Rough figures, taken from calculations and perturbed at random.

For PtTe2 on PtSe2 (remark: this method failed a lab check: barrier for holes), the approximate r2SCAN+rVV10 with HSE06 band edges VBO (PtSe2 − PtTe2) is -0.81 eV.
For SnSe2/SnS bilayer (remark: unreliable, as it has next to no gap; this method failed a lab check: barrier for holes), the VBO (SnS − SnSe2) at the approximate r2SCAN+rVV10 with HSE06 band edges level of theory is about 0.67 eV.
As for MgBr2 on PbI2 (remark: this method failed a lab check: barrier for holes), the VBO (PbI2 − MgBr2) with approximate r2SCAN+rVV10 with HSE06 band edges comes out at about 1.63 eV.
Property: VBO (SnS2 − GaTe); system: GaTe on SnS2 (remark: this method failed a lab check: barrier for holes); approximate r2SCAN+rVV10 with HSE06 band edges value: -1.48 eV.
Applied to MoSeTe on CdI2 (remark: this method failed a lab check: barrier for holes), approximate r2SCAN+rVV10 with HSE06 band edges gives the VBO (CdI2 − MoSeTe) as about -1.54 eV.
Estimated VBO (WS2 − TeO2) for TeO2/WS2 bilayer (remark: this method failed a lab check: barrier for holes) (approximate r2SCAN+rVV10 with HSE06 band edges): about 0.22 eV.
Modelling SnS/GaSe bilayer (remark: this method failed a lab check: barrier for holes) with approximate r2SCAN+rVV10 with HSE06 band edges, one finds that the VBO (GaSe − SnS) is -1.12 eV.
With exchange and correlation described by approximate r2SCAN+rVV10 with HSE06 band edges, the VBO (Mg(OH)2 − BiOCl) for BiOCl on Mg(OH)2 (remark: unreliable, as it has next to no gap; this method failed a lab check: barrier for holes) is 2.53 eV.
